Estimates for ideal, clean interfaces

1. P21/m ZrSe3(101) on Pnma CuSbS2(001): ML-estimated r²SCAN+rVV10 interface separation energy 0.39 J m⁻²
2. R-3m NaN3(01-12) on P63/mmc Mg3BN3(10-12): ML-estimated r²SCAN+rVV10 interface separation energy 0.68 J m⁻²